Learned estimates of DFT results for real and hypothetical materials (not calculations)

Q: What does ML-DFT (r2SCAN) give for CaZnF4 in I41/a?
A: The phonon contribution to the Helmholtz free energy (T = 200 K) is 31.2 meV/atom.

Q: What does ML-DFT (r2SCAN) give for MgZnF4 in P21/c?
A: The hole density-of-states effective mass is 7.4 m0.